Surrogate-model predictions

Formula, Space group, Case, Method, Result
zinc-blende GaAs, -, mobile interstitial W in charge state +4, estimated HSE06, migration barrier 1.88 eV
WS2, -, "mobile interstitial Zr carrying total charge +4, bulk 2H", surrogate r2SCAN, migration barrier 1.44 eV
bixbyite Sc2O3, -, -2 state of C_Sc + V_Sc complex, ML-estimated r2SCAN, kinetic barrier to long-range diffusion 2.51 eV
GaP, F-43m, "Br in interstitial configuration, q = +1, zinc-blende", ML-estimated HSE06, rate-limiting migration barrier 1.31 eV
SnO2, P42/mnm, "Y_int in the +3 charge state, rutile", ML-estimated r2SCAN, rate-limiting migration barrier 0.83 eV
ZrO2, P42/nmc, "B migration by the interstitial mechanism, tetragonal, charge -1", estimated HSE06, migration energy 1.59 eV
β-Ga2O3, -, B(i) in charge state +1, estimated r2SCAN, migration enthalpy 1.36 eV
zinc-blende ZnSe, -, Pt in interstitial configuration carrying total charge +2, ML-predicted HSE06, migration enthalpy 0.8 eV
Y2O3, Ia-3, "S migration by the interstitial mechanism, bixbyite, charge -2", ML-predicted r2SCAN, migration enthalpy 1.71 eV
Co, P63/mmc, "N on interstitial sites, hcp", ML-predicted r2SCAN, migration energy 1.2 eV
Au, -, "Cl_Au + V_Au complex, fcc", ML-r2SCAN, hopping barrier for long-range diffusion 0.38 eV
garnet Y3Al5O12, -, interstitial Cr atoms in the +3 charge state, ML-r2SCAN, activation energy for migration 1.18 eV
CaF2, -, "Sb in interstitial configuration with charge +3, fluorite-type", ML-predicted r2SCAN, migration barrier 2.11 eV
3C-SiC, -, Hf(C) diffusing via V(C) in charge state +2, ML-predicted HSE06, rate-limiting migration barrier 6.45 eV
Al2O3, C2/m, "interstitial Zr atom carrying total charge 0, θ-phase", estimated HSE06, activation energy for migration 0.98 eV
TaN, P-6m2, "vacancy-assisted Pt on N sites (with V_N), WC-type", ML-estimated r2SCAN, migration barrier 4.46 eV
ordered Si₀.₅Ge₀.₅, F-43m, "interstitial vanadium diffusion, ordered zinc-blende, q=-1", ML-estimated r²SCAN, migration barrier 1.29 eV
SnO, P4/nmm, "+2 state of the interstitial Te atom, tetragonal", estimated HSE06, migration barrier 0.96 eV
YOF, -, "+1 state of B in interstitial configuration, rhombohedral", estimated r2SCAN, kinetic barrier to long-range diffusion 1.04 eV
hexagonal La2O3, -, +3 state of interstitial Co atoms, ML-predicted HSE06, rate-limiting migration barrier 1.4 eV
YF3, Pnma, "Cr_i in the 0 charge state, orthorhombic", ML-estimated r2SCAN, migration energy 0.84 eV
Si, Fd-3m, "Cd hopping via vacancies, diamond-cubic, on Si's site, paired with a vacancy of Si, charge -1", ML-predicted HSE06, diffusion barrier 1.82 eV
GeO2, -, "interstitially diffusing As with charge -1, rutile", estimated r2SCAN, migration energy 0.94 eV
C, -, "-1 state of interstitial Cu, diamond-cubic", surrogate r2SCAN, migration barrier 1.71 eV
TiC, Fm-3m, "interstitial F diffusion, rock-salt", ML-predicted r2SCAN, energy barrier for diffusion (excluding formation) 1.77 eV
Cu2O, Pn-3m, "mobile interstitial S, q = -2, cuprite", ML-r2SCAN, migration barrier 0.39 eV
TiO2, I41/amd, "Mn on interstitial sites, q = 0, anatase", surrogate r2SCAN, energy barrier for diffusion (excluding formation) 0.87 eV
ZnS, F-43m, "vacancy-assisted Ni on Zn sites (with V_Zn) in the 0 charge state, zinc-blende", ML-r2SCAN, diffusion barrier 1.58 eV
WSe2, P63/mmc, "Pt migration by the interstitial mechanism, bulk 2H, charge 0", surrogate r2SCAN, migration barrier 1.28 eV
HfO2, -, "vacancy-assisted N on O sites (with V_O) carrying total charge +1, monoclinic", ML-estimated r2SCAN, kinetic barrier to long-range diffusion 2.26 eV
HfSiO4, -, "Au_int carrying total charge +2, zircon-type", ML-HSE06, migration barrier 0.65 eV
ZnO, P63mc, "In migration by the interstitial mechanism, wurtzite, charge +3", surrogate r2SCAN, migration barrier 1.1 eV